Estimates, from a fitted model

For each compound: ML-estimated band gap energy [electronvolts]; ML-estimated microhardness [GPa]; ML-estimated linear thermal expansivity [ppm/°C]
cubic GaAs0.79P0.21 (F-43m): 1.68, 7.1, 6.3
P2CoCs6C4N4O3: 2.93, 2.54, 22.5
SrBiS3: 1.17, 1.59, 16.3
BiRbTe2: 0.58, 0.75, 22.3
Cd3TiCs6Br16: 2.47, 0.82, 30.9
Ca0.8Pd0.2B6: 0.92, 26.8, 5.7
Lu0.64Yb0.36VO4: 3.62, 8.2, 4.3
Al0.1Ga0.9P: 2.28, 8.6, 5.1
H4CuNCl3 (Pnma): 2.99, 1.11, 26.0
rhombohedral GeNiO2 (R-3m): 2.15, 6.6, 12.7
GaYSr2Te5: 1.16, 2.02, 14.5
KGe3P3: 1.90, 3.22, 18.6
Ba1.94Sr0.06FeReO6: 0.49, 8.7, 10.7
Rb2SnBr4.2Cl1.8: 3.06, 0.67, 38.6
Na2ZrF2Se2S6: 2.09, 1.38, 22.4
Zn3Ag3Sm4Sb3S15: 1.81, 2.36, 13.3
BN0.8O0.2: 5.57, 22.8, 6.1
MgSnSb2: 0.69, 2.36, 5.1
MnTi2N4: 0.79, 11.2, 8.6
CrMgH2O5: 2.76, 3.97, 14.8
Rh6Mg6SrSe16: 0.95, 3.10, 11.7
NaNbS2O7: 3.52, 3.54, 20.6
MgMo0.77W0.23O4: 4.36, 5.9, 9.1
Na1.96K0.04BeF4: 10.11, 1.90, 24.5